Machine-learning estimates for possibly hypothetical materials.

We ran an ML model of the study of adsorption in HSE06 (starting from r²SCAN's structures) on the (001) surface plane of VK2CsSe4 (No. 62) and found that its hybrid-DFT (HSE06) adsorption energy for *H is 0.2 eV. We ran ML-RPBE on the (101) surface of RuCu2Zn5 (I4/mmm) and found that its RPBE adsorption energy of H is -0.3 eV. We ran ML-r²SCAN on the (103) surface plane of CuZrGeAs (No. 129) and found that its r2SCAN-calculated chlorine adsorption energy ΔE_Cl is -2.2 eV. We ran ML-RPBE on the (101) surface of MgZnTe2 (P-4m2) and found that its RPBE adsorption energy of C is 4.7 eV.